Estimates, from a fitted model

Columns: ML-estimated E_g [electron volts]; ML-estimated total thermal conductivity [W/(cm K)]; ML-estimated Debye temperature θ_D [kelvin]; ML-estimated melting point [kelvin]
Nd₄O₁₂Te₃ 3.67, 0.0172, 318, 1683
Sr0.2Ba0.8F2 10.25, 0.0314, 296, 1520
V₀.₀₅P₀.₉₅CoO₃ 3.24, 0.0407, 476, 1329
BaNb₂O₁₁V₂ 2.09, 0.0217, 378, 1617
MgPd₀.₆Ge₀.₄O₃ 2.23, 0.054, 566, 1627
BaGaBO₂.₄Se₀.₆F₂ 4.01, 0.0219, 318, 1182
GaNaO₈Si₃ 6.76, 0.0236, 479, 1431
CuS₃YZn 2.31, 0.0142, 305, 1376
K2In2Ti3O10 3.43, 0.0246, 481, 1617
Ca₄PtO₅.₈C₀.₂ 2.67, 0.0208, 391, 1937
Ni₀.₄Pd₀.₆Hf₂S₄ 0.84, 0.0173, 265, 1637
Al₀.₉₅Ga₀.₀₅As₀.₃₂Sb₀.₆₈ 1.57, 0.121, 318, 1321
As₂Nd₂O₁₁Sn₃ 3.34, 0.0248, 361, 1599
AsGeRbS₄ 2.49, 0.0099, 193, 780
Mg₀.₈Te₀.₂ 1.22, 0.225, 284, 1085
K₂O₆SnTe 3.31, 0.067, 528, 1576
Tb6MgSn2Se14 1.57, 0.0070, 226, 1461
CsCa₂Nb₂.₅Ta₀.₅O₁₀ 3.58, 0.0134, 402, 1749
trigonal BaK₂S₄Si (P3₁21) 4.14, 0.0104, 228, 1326
AsMnSe₃ 1.58, 0.0341, 195, 912
Li₁.₇₅ZrNa₀.₂₅TeO₆ 4.05, 0.0330, 575, 1600
Cl₄KRh 1.97, 0.0143, 188, 686
AsBrCu₃Se₄ 1.21, 0.0133, 219, 800
Cs2WO3.1Cl2.9 (Fm-3m) 3.88, 0.0076, 128, 737